Machine-learning estimates for materials that may not exist (not first-principles results):

ML-r2SCAN+rVV10 run on La3Si3Pt2Se5 in P-3m1 finished: total solar absorptance of an opaque surface = 63.1 %
ML-HSE06+D3 run on Mo2SiSe4O2 in P-3m1 finished: calculated density = 5.96 g/cm^3
ML-r2SCAN run on KTl2CuRe2Tc2O16 in P1 finished: predicted spin-orbit-corrected direct band-gap energy = 0.95 eV
ML-HSE06 with spin–orbit coupling run on indium phosphide/AlP0.5As0.5 heterostructure on AlAs0.8125Sb0.1875(001) finished: predicted E_g(InP) = 1.41 eV
ML-r2SCAN run on Hf2TaWC4 in Pmmn finished: Debye temperature T_D = 572 K
ML-r2SCAN run on LaSi5Zn2 in Immm finished: interband contribution to ε_2 at 5 eV = 8.00
ML-r2SCAN+U+rVV10 shifted to the HSE06 gap run on BaMnBr4 in I41/amd finished: long-wavelength birefringence = 0.0268
ML-r2SCAN run on Li10N3Br in P-6m2 finished: m_e* (∥ ab) = 0.43 m_e
ML-r2SCAN with spin–orbit coupling run on LaBaSbSe in P-1 finished: r2SCAN-calculated gap including spin-orbit effects = 0.51 eV
ML-r2SCAN run on Sr3RuO5 in P63/mmc finished: σ_abs/V for a small spherical nanoparticle in water at λ = 700–1350 nm = 3.17 μm²/μm³
ML-r2SCAN+rVV10 run on ditungsten boride (211)/Nb3N5(001) (Cmcm) interface finished: shortest film–substrate distance = 1.85 Å
ML-r2SCAN+U run on NiLaIO6 in P312, at a temperature of 300 K finished: median mean free path (MFP) of heat-conducting phonons = 25.0 nm